Machine-learning estimates, not calculations

compound & symmetry & case & functional & result \\
\hline
zinc-blende CdTe & - & complex of a Ca_Cd substitution and a vacant Cd site & ML-estimated HSE06 & binding energy (positive if they attract) (Fermi level at mid-gap) 0.11 eV \\
3C-GaP & - & Be on Ga's site next to Br on P's site & ML-predicted HSE06 & binding energy (Fermi level at the conduction band's bottom) 0.5 eV \\
crystalline InGaZnO4, with Ga and Zn ordered in rows & - & La_Zn-Mn_In pair & ML-estimated HSE06 & binding energy (positive if they attract) (La_Zn(+1) + Mn_In(0) → La_Zn–Mn_In(+1)) 0.2 eV \\
monoclinic HfO2 & - & Ta occupying one Hf site in the first coordination shell of one Be atom in place of a host Hf atom & ML-HSE06 & neutral complex dissociation energy 3.62 eV \\
monoclinic gallium sesquioxide & - & vanadium interstitial defect neighboring a lithium interstitial defect & surrogate HSE06 & binding energy (positive if they attract) (Li_i(+1) + vanadium_i(0) → Li_i–vanadium_i(+1)) 0.26 eV \\
diamond cubic Si & Fd-3m & Pt on Si's site next to interstitial Co & ML-estimated HSE06 & complex binding energy for total charge -1 1.22 eV \\
germanium & - & Si on Ge's site next to interstitial Mn & surrogate HSE06 & binding energy in the neutral charge state 0.13 eV \\
α-quartz SiO2 & P3221 & nearest-neighbour configuration of the Si monovacancy and N occupying one O site & ML-HSE06 & fixed-charge binding energy for N_O(-1) + v_Si(-4) → N_O–v_Si(-5) -2.43 eV \\
zinc-blende ZnTe & - & Mg occupying one Zn site directly beside Fe occupying one Zn site & surrogate HSE06 & binding energy (positive if they attract) (Fermi level at the conduction band's bottom) 0.1 eV \\
anatase TiO2 & I41/amd & complex of substitutional Na on the Ti sublattice and a N_i interstitial & surrogate HSE06 & neutral binding energy 3.58 eV \\
corundum (Al2O3) & - & complex of Sn occupying one Al site and an interstitial H atom at nearest-neighbour separation & ML-predicted HSE06 & E_B (neutral) 2.77 eV \\
In0.5Ga0.5As, with In and Ga in alternate (001) planes (the real alloy is mostly random) & - & Si on In's site next to Zr on Ga's site & ML-predicted HSE06 & charge-conserving binding energy for Si_In(+1) + Zr_Ga(+1) → Si_In–Zr_Ga(+2) -0.22 eV \\
cubic Sc2O3 & Ia-3 & one O atom in an interstitial position immediately neighbouring the O_i defect & ML-predicted HSE06 & energy released by the reaction O_i(0) + O_i(0) → O_i–O_i(0) -0.02 eV \\
wurtzite AlN & P63mc & nearest-neighbour pair of a single Al vacancy and one C atom in an interstitial position & ML-estimated HSE06 & pair binding energy at total charge 0 5.65 eV \\
hexagonal La2O3 & - & Y on La's site next to interstitial Li & ML-estimated HSE06 & binding energy (positive if they attract) (between neutral defects) 0.21 eV \\
4H-SiC & P63mc & Ge on C's site next to La on Si's site & ML-predicted HSE06 & complex binding energy, Ge_C(+1) + La_Si(+1) + h⁺ → Ge_C–La_Si(+3) 0.94 eV \\